## Sc3LaGe2 (P4/nmm, tetragonal)
ML-DFT (r2SCAN) results
V/N: 23.5 Å³/atom

## W32O9Cl27 (R-3m, rhombohedral)
ML-DFT (r2SCAN) results
V/N: 21.5 Å³/atom

## ZnAc2Si2 (I4/mmm, tetragonal)
ML-r2SCAN+rVV10 results
V/N: 27.0 Å³/atom

## PbAgIr (C2/m, monoclinic)
ML-DFT (r2SCAN) results
V/N: 20.8 Å³/atom

## ScSe (Cmcm)
ML-r2SCAN+rVV10 results
V/N: 20.8 Å³/atom

## HfIn12Zn11Ag12Se36 (P1, triclinic)
ML-r2SCAN+rVV10 results
V/N: 25.8 Å³/atom

## ZnCu2Mg4 (R-3m, rhombohedral)
ML-DFT (r2SCAN) results
V/N: 17.4 Å³/atom

## PdNi3Sr2P4 (P-4m2, tetragonal)
ML-DFT (r2SCAN) results
V/N: 16.2 Å³/atom